compound, symmetry, case, functional, remark, result
single-layer bismuth oxychloride contacted by lead(110), -, -, ML-r²SCAN+rVV10, -, work per unit area to rigidly separate the interface 0.28 J/m^2
C₄₂H₂₂O₂N₆Ge₈, "P1̄, #2", (021̄) surface plane, ML-r²SCAN+rVV10, -, ionization potential 5.36 eV
K₃VO₃S, "P2₁/m, #11", manganese-on-vanadium substitution, ML-r²SCAN with HSE06 band edges, further charges may be stable, (0/-1) thermodynamic transition level above the valence band edge 3.22 eV
Ti₂Be₁₃Ge₃N₁₄, "P2₁/c, #14", -, ML-HSE, -, predicted energy band gap 1.48 eV
MnAlZrO₅, "Pbam, #55", "(001) surface plane, from the bulk band edges", ML-r²SCAN+U, -, ionization potential 6.53 eV
Rb₂BaPaSe₄, "P2/m, #10", -, ML-r²SCAN+rVV10, -, predicted energy band gap 0.77 eV
"melt-quenched amorphous silicon titanium oxynitride (Ti/(Si+Ti) = 0.11, N/(N+O) = 0.27)", -, -, ML-r²SCAN, a learned potential made the glass, formation energy -2.34 eV/atom
Sr2AgZn7, P-4m2, -, ML-HSE, -, predicted energy band gap 0.00 eV